Crystal & Method & Remark & Mean bond length [Å] \\
\hline
amorphous Se58Sb21Ge21 & ML-r2SCAN+rVV10 & a learned potential made the glass & 2.526 \\
amorphous Zr71Ta15Mo14 oxide & ML-r2SCAN+rVV10 & a learned potential made the glass & 2.088 \\
amorphous Ca42Mg31Si27 & ML-r2SCAN & a learned potential made the glass & 3.362 \\
amorphous Al2O3–Ta2O5–ZrO2–SiO2 (32.3 mol% Al2O3, 25.2 mol% Ta2O5, 25.2 mol% ZrO2, 17.3 mol% SiO2) & ML-r2SCAN+rVV10 & a learned potential made the glass & 1.910 \\
amorphous Co54Fe39B7 & ML-r2SCAN & a learned potential made the glass & 2.509 \\
amorphous Si57Ba37W6 oxynitride with 70% N & ML-r2SCAN+rVV10 & a learned potential made the glass & 2.326 \\
amorphous In2O3-ZnO-Ga2O3 (molar ratio 50.8:33.3:15.8) & ML-r2SCAN+rVV10 & a learned potential made the glass & 2.086 \\
amorphous C81Hf11N8 (ρ = 2.896 g/cm³) & ML-r2SCAN+rVV10 & a learned potential made the glass & 1.634 \\
amorphous Si0.74Ca0.26O0.49N0.83 & ML-r2SCAN+rVV10 & a learned potential made the glass & 1.981 \\
amorphous Ta2O5–Al2O3–GeO2 (34.9 mol% Ta2O5, 23.8 mol% Al2O3, 41.3 mol% GeO2) & ML-r2SCAN+rVV10 & a learned potential made the glass & 1.865 \\
amorphous SiO2–BaO–P2O5 (73.4 mol% SiO2, 20.2 mol% BaO, 6.4 mol% P2O5) & ML-r2SCAN+rVV10 & a learned potential made the glass & 1.976 \\
amorphous SiO2-HfO2 (molar ratio 78:22) & ML-r2SCAN+rVV10 & a learned potential made the glass & 1.737 \\
amorphous TiO2-Y2O3 (molar ratio 88.3:11.7) & ML-r2SCAN+rVV10 & a learned potential made the glass & 2.040 \\
amorphous Al2O3–SiO2–ZrO2 (32.5 mol% Al2O3, 57 mol% SiO2, 10.6 mol% ZrO2) & ML-r2SCAN+rVV10 & a learned potential made the glass & 1.762 \\
amorphous Cr50K39Na11 oxide & ML-r2SCAN+rVV10 & a learned potential made the glass & 2.367 \\
amorphous Ga2O3–Ta2O5 (54 mol% Ga2O3, 46 mol% Ta2O5) & ML-r2SCAN+rVV10 & a learned potential made the glass & 1.924 \\
amorphous Cu34Ni30Ti24P12 & ML-r2SCAN & a learned potential made the glass & 2.597 \\
amorphous In2O3–SrO (58.7 mol% In2O3, 41.3 mol% SrO) & ML-r2SCAN+rVV10 & a learned potential made the glass & 2.266 \\
amorphous B2O3–WO3 (49.3 mol% B2O3, 50.7 mol% WO3) & ML-r2SCAN+rVV10 & a learned potential made the glass & 1.635 \\
amorphous Ta56Fe28La16 oxide & ML-r2SCAN+rVV10 & a learned potential made the glass & 2.104 \\
amorphous SiO2-Al2O3-MgO (molar ratio 88:4.7:7.3) & ML-r2SCAN+rVV10 & a learned potential made the glass & 1.660 \\
amorphous Sb36Ge7As52Na5 & ML-r2SCAN+rVV10 & a learned potential made the glass & 2.664 \\
amorphous Ta51Bi33Ti16 oxide & ML-r2SCAN+rVV10 & a learned potential made the glass & 2.088 \\
amorphous ZrO2–HfO2–Ta2O5–GeO2 (41.4 mol% ZrO2, 35.6 mol% HfO2, 14.9 mol% Ta2O5, 8 mol% GeO2) & ML-r2SCAN+rVV10 & a learned potential made the glass & 2.069 \\
amorphous Co75Fe13P12 & ML-r2SCAN & a learned potential made the glass & 2.506 \\
amorphous Si62Y25B13 oxide & ML-r2SCAN+rVV10 & a learned potential made the glass & 1.844 \\
amorphous Se44As29Ga27 & ML-r2SCAN+rVV10 & a learned potential made the glass & 2.452 \\
amorphous HfO2–ZrO2–TiO2–La2O3 (67 mol% HfO2, 14.7 mol% ZrO2, 13.6 mol% TiO2, 4.7 mol% La2O3) & ML-r2SCAN+rVV10 & a learned potential made the glass & 2.135 \\
amorphous B52Ge33Hf15 oxide & ML-r2SCAN+rVV10 & a learned potential made the glass & 1.676 \\
amorphous W70N22B8 & ML-r2SCAN & a learned potential made the glass & 2.672 \\
amorphous B42Fe32Ge26 oxide & ML-r2SCAN+rVV10 & a learned potential made the glass & 1.704 \\
amorphous As39Ge33Se28 & ML-r2SCAN+rVV10 & a learned potential made the glass & 2.462 \\